Surrogate-model predictions

We ran ML-estimated r²SCAN+rVV10 on the Nb3Pt(111)/YH2(111) interface and found that its work of separation is 2.72 J m-2.

When the Ag3Sn(100)/CuAu3(110) interface is calculated with ML-estimated r²SCAN+rVV10, the work of separation is 2.1 J m-2.

When Ca(001) on C-ended Ti3AlC(001) (antiperovskite structure) is calculated with ML-estimated r²SCAN+rVV10 (remark: this method has passed no lab check, and failed one on pairs that react), the work of separation is 1.56 J m-2.

When Pm-3m CoAl(110) on P-3m1 AgScSe2(10-12) is calculated with ML-estimated r²SCAN+rVV10 (remark: this method failed a lab check: work of separation), the work of separation is 1.47 J m-2.

We ran ML-estimated r²SCAN+rVV10 on the NbPd3(001)/KBrO3(11-20) interface (remark: this method failed a lab check: work of separation) and found that its work of separation is 5.26 J m-2.

We ran ML-estimated r²SCAN+rVV10 on the Mg3Sb2(0001)/NaF(100) interface and found that its work of separation is 0.58 J m-2.

We ran ML-estimated r²SCAN+rVV10 on P63/mcm Y5Si3(0001) on P63/mmc Hf(0001) and found that its work of separation is 3.07 J m-2.

When the TaO2(100)/Mo5Si3(110) interface is calculated with ML-estimated r²SCAN+rVV10, the work of separation is 2.21 J m-2.

When Fm-3m LuN(100) on R-3m B6O(01-12) is calculated with ML-estimated r²SCAN+rVV10, the work of separation is 1.89 J m-2.

When the IrO2(110)/Bi2OS2(001) interface is calculated with ML-estimated r²SCAN+rVV10 (remark: this method failed a lab check: work of separation), the work of separation is 1.22 J m-2.

We ran ML-estimated r²SCAN+rVV10 on C2/m NbSb2(20-1) on Pm-3m TbMg(100) and found that its work of separation is 2.63 J m-2.

We ran ML-estimated r²SCAN+rVV10 on the PbTi3O7(001)/SrSb2O6(10-11) interface and found that its work of separation is 0.92 J m-2.